Q: What does ML-r2SCAN meta-GGA give for a Hf3Si2/BeTe (110) Schottky junction?
A: The specific interfacial energy is 1.01 J/m².

Task: estimate the ML-r2SCAN meta-GGA result for a NiP/ZnO (0001) Schottky junction.
Answer: specific interfacial energy 1.23 J/m²